A fitted model's guesses for real and hypothetical materials (not calculations).

Crystal & Space group & Method & Bulk resistivity at room temperature [uOhm cm] \\
\hline
CoCaSi & #129 & ML-DFT-PBEsol & 18.4 \\
Ni2Ge & Fm-3m & ML-PBEsol + spin-orbit coupling & 9.1 \\
In$_{2}$PtLa & #51 & ML-PBEsol + spin-orbit coupling & 50 \\
Ti$_{3}$LiN$_{4}$ & #221 & ML-DFT-PBEsol & 19.9 \\